Calculated results with some random noise added

Q: What does approximate HSE06 give for a nearest-neighbor pair of N at an O site and substitutional F on the O sublattice in α-Al2O3 in R-3c?
A: The fixed-charge binding energy (q = +3) is -0.62 eV.

Task: estimate the approximate HSE06 result for S on O's site next to Ta on Hf's site in monoclinic HfO2 (remark: some electrons of S_O–Ta_Hf(-2) may be the host's own; a level of S_O–Ta_Hf may be missing).
Answer: depth of the -1/-2 level below the CBM 0.39 eV

Q: What does approximate HSE06 give for a single Mg atom replacing Si with the Li_i defect as its nearest neighbour in α-quartz SiO2?
A: The stabilization energy of the pair in Mg_Si(-2) + Li_i(+1) → Mg_Si–Li_i(-1) is 2.84 eV.

Task: estimate the approximate r2SCAN result for Al substituting Au and migrating via a Au vacancy in fcc Au.
Answer: hopping barrier for long-range diffusion (in all three dimensions) 0.66 eV